At the ML-r2SCAN+rVV10 on a learned potential's paths level, O migration by the interstitial mechanism in MoO2 (space group R3m) (path: the easiest) shows a migration energy ΔEm of 0.60 eV. At the ML-r2SCAN+U on a learned potential's paths level, silver diffusing interstitially in Ag3O24Ru2S6Sb (space group C2, no. 5) (ion charge: 1, path: the easiest) shows a migration energy ΔEm of 0.49 eV. According to ML-r2SCAN+rVV10 on a learned potential's paths, sulfur vacancy hopping in STa2 (space group P4/nmm, no. 129) (path: the easiest) has a migration energy ΔEm of 1.98 eV. According to ML-HSE06 on a learned potential's paths, oxygen vacancy hopping in C2Gd2N4O (space group C2/c, no. 15) (ion charge: -2, path: the easiest) has a migration energy ΔEm of 1.42 eV.